## Ag$_2$HgZn$_2$ (R$\bar{3}$m, no. 166)
ML-hybrid DFT (HSE06) results
estimated band gap: 0.0 eV

## SnZr$_7$Mo$_4$O$_{16}$(PO$_4$)$_8$ (P1, no. 1)
ML-hybrid DFT (HSE06) results
estimated band gap: 4.7 eV

## Cu$_4$AgSn (F$\bar{4}$3m, no. 216)
ML-hybrid DFT (HSE06) results
estimated band gap: 0.0 eV

## Cu$_2$Ni$_3$Se$_8$ (R$\bar{3}$m, no. 166)
ML-hybrid DFT (HSE06) results
estimated band gap: 0.0 eV